Calculated results with some random noise added

When S on O's site next to a vacancy of Hf in monoclinic HfO2 is calculated with approximate HSE06 (remark: the host may rearrange around S_O–v_Hf(+4); S_O–v_Hf can rearrange into a lower defect; the host may rearrange around v_Hf(0)), the binding energy (positive if they attract) (S_O(+4) + v_Hf(0) → S_O–v_Hf(+4)) is 8.79 eV.
We ran approximate HSE06 on As occupying one Ge site next to the B-on-Ge substitution in germanium and found that its pair binding energy at total charge 0 is 0.6 eV.
When Sn on In's site next to a vacancy of O in bixbyite In2O3 is calculated with approximate HSE06, the energy released by the reaction Sn_In(+1) + v_O(+2) → Sn_In–v_O(+3) is -1.16 eV.
We ran approximate HSE06 on As on Si's site next to interstitial F in diamond cubic Si [Fd-3m] and found that its binding energy for E_F pinned at mid-gap is 0.14 eV.
We ran approximate HSE06 on Zn at a site normally held by Al immediately neighbouring one La atom in place of a host Al atom in α-Al2O3 and found that its binding energy (positive if they attract) (Fermi level at mid-gap) is 0.61 eV.
When the first-neighbour pair formed by the V_Zn defect and the Li_Zn substitutional defect in wurtzite ZnO is calculated with approximate HSE06 (remark: Li_Zn probably holds its hole too weakly here), the pair binding energy for a Fermi level at the conduction band's bottom is -0.88 eV.
When an oxygen interstitial beside a silicon vacancy in β-Si3N4 is calculated with approximate HSE06 (remark: the host may rearrange around v_Si–O_i(-6); v_Si–O_i(-6) may not be converged; v_Si–O_i can rearrange into a lower defect; v_Si(-4) may not be converged; v_Si can rearrange into a lower defect; the host may rearrange around O_i(-2)), the binding energy of the pair in charge state -6 is -1.45 eV.
When Ti substituting for Si directly beside the V_C defect in 4H-SiC is calculated with approximate HSE06, the binding energy (positive if they attract) (Ti_Si(0) + v_C(-2) → Ti_Si–v_C(-2)) is 3.1 eV.
When one N atom in place of a host O atom and W substituting for Hf side by side in HfZrO4 [Pc] (an ordered alloy) is calculated with approximate HSE06 (remark: the host may rearrange around N_O–W_Hf(+7); N_O–W_Hf(+7) may not be converged; the host may rearrange around N_O(+7); N_O(+7) may not be converged; a level of N_O–W_Hf may be missing), the equilibrium binding energy at the host's own trapped hole's level is -1.36 eV.
We ran approximate HSE06 on C on N's site next to a vacancy of B in c-BN (remark: C_N–v_B can rearrange into a lower defect) and found that its binding energy (attraction positive) for C_N(-1) + v_B(-1) → C_N–v_B(-2) is 0.83 eV.
We ran approximate HSE06 on the B_Mg-Na_Mg pair in MgO [Fm-3m] and found that its binding energy of the pair in charge state -2 is -0.46 eV.
When Mg on the Ga sublattice in the first coordination shell of substitutional O on the N site in wurtzite GaN is calculated with approximate HSE06, the binding energy of the pair in charge state 0 is 0.67 eV.
We ran approximate HSE06 on the nearest-neighbour configuration of a single Al atom replacing Si and Al on the Si sublattice in α-quartz SiO2 and found that its binding energy of the -2 complex is -1.17 eV.
When Mg substituting for Zr paired with C at a site normally held by O at nearest-neighbour distance in monoclinic ZrO2 is calculated with approximate HSE06, the stabilization energy of the pair in C_O(+2) + Mg_Zr(-2) → C_O–Mg_Zr(0) is 1.48 eV.
We ran approximate HSE06 on a nearest-neighbor pair of a missing oxygen atom and an yttrium atom occupying a hafnium site in zircon-type HfSiO4 and found that its reaction energy gain for Y_Hf(-1) + v_O(-2) → Y_Hf–v_O(-3) is -1.13 eV.
When substitutional Te on the As sublattice next to Te in place of one As atom in zinc-blende GaAs [F-43m] is calculated with approximate HSE06, the binding energy with pair and constituents neutral is -0.02 eV.
We ran approximate HSE06 on Sn on the Ga site paired with interstitial H in crystalline InGaZnO4, with Ga and Zn ordered in rows and found that its binding energy (attraction positive) for Sn_Ga(+1) + H_i(+1) → Sn_Ga–H_i(+2) is -0.79 eV.
We ran approximate HSE06 on substitutional Al on the Ga site adjacent to one Mg atom in place of a host Ga atom in monoclinic Ga2O3 and found that its binding energy with the Fermi level at the conduction band's bottom is 0.33 eV.